ML-r²SCAN predicts that Ca₂NiSn₃ [Cm, #8] has a reflectance (dip in reflectance) of 50.9 %. ML-r²SCAN predicts that Zn₅Si₃Bi [P6₃/mcm, #193] has a reflectance (dip in reflectance) of 61.8 %. ML-r²SCAN gives BaTmGa₅Ir₄ [Amm2, #38] a reflectance (dip in reflectance) of 43.4 %. ML-r²SCAN gives BaSrMn2Au2 [P31m] a reflectance (dip in reflectance) of 41.2 %. ML-r²SCAN predicts that LaAu5Ge2 [Immm] has a reflectance (dip in reflectance) of 49.8 %. ML-r²SCAN gives FeCo₂N [I4/mmm, #139] a reflectance (dip in reflectance) of 47.8 %. ML-r²SCAN gives CaCo₂B₂ [Cm, #8] a reflectance (dip in reflectance) of 37.3 %. ML-r²SCAN predicts that V₉Au [Cmmm, #65] has a reflectance (dip in reflectance) of 53.0 %. ML-r²SCAN gives Hf2MnMg [P-3c1] a reflectance (dip in reflectance) of 49.4 %. ML-r²SCAN gives Ti₅Ru₆Ge [Immm, #71] a reflectance (dip in reflectance) of 55.6 %. ML-r²SCAN gives Ca₂Pd₄InCu [P3̄m1, #164] a reflectance (dip in reflectance) of 42.9 %. ML-r²SCAN gives Ba₂RhZnAl₆ [R3̄m, #166] a reflectance (dip in reflectance) of 52.1 %. ML-r²SCAN predicts that Sc₅ZnNiAu₁₁ [I4̄3m, #217] has a reflectance (dip in reflectance) of 44.8 %. ML-r²SCAN predicts that Dy₅Ga₂₄ [I4̄3m, #217] has a reflectance (dip in reflectance) of 67.8 %. ML-r²SCAN predicts that Ta₅Ru₆Si [Cmmm, #65] has a reflectance (dip in reflectance) of 51.7 %. ML-r²SCAN predicts that Au₂RuGa [Cmmm, #65] has a reflectance (dip in reflectance) of 48.3 %. ML-r²SCAN gives Mn₂Al₄Zn₂Co₃ [I4mm, #107] a reflectance (dip in reflectance) of 45.4 %. ML-r²SCAN gives Hf3Nb2Ta [Pnma] a reflectance (dip in reflectance) of 46.6 %. ML-r²SCAN predicts that V₂CrB₆ [P6/mmm, #191] has a reflectance (dip in reflectance) of 45.8 %. ML-r²SCAN predicts that BaPd₃Si₂ [Imma, #74] has a reflectance (dip in reflectance) of 38.6 %. ML-r²SCAN predicts that AuZnSc [P2₁/m, #11] has a reflectance (dip in reflectance) of 45.8 %. ML-r²SCAN+rVV10 predicts that Ga₅BiP₄ [P3m1, #156] has a reflectance (dip in reflectance) of 33.3 %. ML-r²SCAN gives SrInSi₄ [F4̄3m, #216] a reflectance (dip in reflectance) of 51.0 %. ML-r²SCAN predicts that Ni₄₇Ge₁₆P [I4/mmm, #139] has a reflectance (dip in reflectance) of 45.1 %. ML-r²SCAN predicts that BaRu₂Sn₂ [C2/m, #12] has a reflectance (dip in reflectance) of 41.0 %. ML-r²SCAN gives LaMgZn [P6̄2m, #189] a reflectance (dip in reflectance) of 60.4 %. ML-r²SCAN gives Ca3Zn2NiSn6Pd6 [Imm2] a reflectance (dip in reflectance) of 40.2 %. ML-r²SCAN gives Cu₂Au₆Al [C2/m, #12] a reflectance (dip in reflectance) of 48.2 %. ML-r²SCAN gives Ca₂LaPd₂ [Immm, #71] a reflectance (dip in reflectance) of 38.6 %. ML-r²SCAN gives LaAu₂Sn₂ [P2₁/m, #11] a reflectance (dip in reflectance) of 52.5 %. ML-r²SCAN predicts that IrBiSn [F4̄3m, #216] has a reflectance (dip in reflectance) of 45.3 %. ML-r²SCAN gives Ba2ScSn2 [C2/m] a reflectance (dip in reflectance) of 39.2 %.